1. trigonal LiGeSbSe₃ (P3m1): ML-DFT (r2SCAN) c-axis hole mass mh,c 0.54 m_0